ML estimates for real and hypothetical materials (not first-principles results)

Calculations on C3InF6 (space group P31c, No. 159) with ML-HSE06 yield an estimated E_g of 4.65 eV. With ML-HSE06, we obtain for CdFe6Pb3O11 (space group P-4, No. 81) an estimated E_g of 1.71 eV. Calculations on BaLaInSe4 (space group P21, No. 4) with ML-G0W0 with spin-orbit coupling yield an estimated E_g of 2.87 eV. With ML-HSE06, we obtain for Zn2HfGeO6 (space group R3) an estimated E_g of 4.83 eV. Calculations on CoSi2Cu (space group Pmmn, No. 59) with ML-HSE06 yield an estimated E_g of 0.00 eV. With ML-HSE06, we obtain for GeSb2Se4 (space group R3m) an estimated E_g of 0.22 eV. With ML-HSE06, we obtain for PuMnO3 (space group R-3c, No. 167) an estimated E_g of 1.83 eV. With an ML model of an optimally tuned hybrid with spin-orbit coupling, we obtain for CuSnH10C14Br2N4 (space group P-1, No. 2) an estimated E_g of 3.46 eV. With an ML model of an optimally tuned hybrid, we obtain for Ca3In2N4 (space group C2/c, No. 15) an estimated E_g of 2.20 eV. With ML-HSE06, we obtain for Rb4Pu3HfS8 (space group R-3m, No. 166) an estimated E_g of 0.00 eV. With ML-HSE06, we obtain for Zn2Ni(BF4)2F6 (space group P-3, No. 147) an estimated E_g of 3.41 eV. With ML-HSE06, we obtain for C10H19N2O4P (space group P21, No. 4) an estimated E_g of 5.91 eV.